Neural-network predictions for possibly hypothetical materials (not calculations):

[ML-PBEsol with spin–orbit coupling] Ba2PtP3 (#14): intrinsic resistivity at 300 K = 142 uOhm cm
[ML-DFT-PBEsol] Ca5PdSi2(301) slab (#140): work function = 2.82 eV
[ML-HSE06+D3] CdGa2S4 (#164): estimated Eg = 1.44 eV
[ML-DFT-r2SCAN] CuAuSe4(110) slab (#11): surface energy γ = 0.27 J/m²
[ML-r²SCAN+rVV10] KTh2Ga2P2N2 (#166): ΔEf = -1.20 eV/atom
[ML-r²SCAN+rVV10] W (110) on a SrO (001) (rock salt type) substrate (remark: this method failed a lab check): work of separation = 1.19 J/m²
[ML-DFT-r2SCAN] Mn4Cu2AlGe (I4mm), (112) surface: surface energy γ = 1.39 J/m²
[ML-DFT-r2SCAN] Ca3AgO8 (#6): mean linear CTE at 300 K = 14.0 ppm/°C